ML estimates for materials that may not exist (not first-principles results).

Crystal  Symmetry  Theory  Predicted band gap [eV]
trigonal ScTiO3  No. 162  ML-HSE06 hybrid DFT  2.02